At the ML-r2SCAN+rVV10 level, triclinic Rb2CeAg2S4 (P1, #1) (temperature: 300) shows a directionally averaged lattice thermal conductivity κl at 300 K for a monoisotopic composition (Peierls–Boltzmann equation, r2SCAN) of 0.81 W/mK.

According to ML-DFT-r2SCAN, trigonal BaRuV2O8 (P-3, #147) (at T = 300 K) has a κL (isotopically pure) of 1.85 W/mK.